Values estimated by a neural network for materials that may not exist.

We ran ML-hybrid DFT (HSE06) on Ba₂AlUO₆ (space group Fm3̄m) and found that its electronic permittivity is 4.15. When ZnNiSnF₆ (space group P312) is calculated with ML-r2SCAN+U and HSE06, the electronic permittivity is 2.71. We ran ML-hybrid DFT (HSE06) on Y2Lu3Cr3B4O18 (space group R-3) and found that its electronic permittivity is 3.76. When cadmium gallium oxide (space group P2₁/m) is calculated with ML-r2SCANh, the electronic permittivity is 3.87. When DyAl(PS₄)₂ (space group P3̄) is calculated with ML-DFT (r2SCAN), the electronic permittivity is 5.47. When CaSn₃Hg₂Pt₆Se₂₁ (space group Pm) is calculated with ML-r2SCAN and r2SCAN+rVV10, the electronic permittivity is 12.1. We ran ML-r2SCANh on Ca10Co2Sn3O6 (space group Aem2) and found that its electronic permittivity is 9.3. We ran ML-DFT (r2SCAN) on Ce₄EuDy₂Th₂S₁₄ (space group P1) and found that its electronic permittivity is 7.50. When Zn₂GePdBr₄F₄ (space group P1̄) is calculated with ML-DFT (r2SCAN), the electronic permittivity is 3.54. We ran ML-hybrid DFT (HSE06) on IrSb₂ (space group P2₁/c) and found that its electronic permittivity is 19.2. When K₂Al₃O₈ (space group P4bm) is calculated with ML-HSE06, on the structure from r2SCAN, the electronic permittivity is 2.25. When Na₂MgSiSe₄ (space group I4̄) is calculated with ML-r2SCAN and r2SCAN+rVV10, the electronic permittivity is 4.29. We ran ML-r2SCAN+U and HSE06 on NiFe2O4 (space group I41/amd) and found that its electronic permittivity is 5.21. We ran ML-hybrid DFT (HSE06) on La₂YCuS₅ (space group Pnma) and found that its electronic permittivity is 6.94. When OsSbS (space group Fdd2) is calculated with ML-DFT (r2SCAN), the electronic permittivity by r2SCAN is 17.0. We ran ML-DFT (r2SCAN) on ZnAl₄N₄Te (space group Amm2) and found that its electronic permittivity by r2SCAN is 5.58.